ML-r2SCAN+rVV10 with HSE06 band edges predicts that a film of rhombohedral MgB₉N(101̄1) on tetragonal HfO₂(001) has a VBM of the film relative to the substrate of 3.45 eV. ML-r2SCAN+rVV10 with HSE06 band edges predicts that Fm-3m LiF(100) on Pa-3 RuS2(100) has a VBM of the film relative to the substrate of -3.58 eV.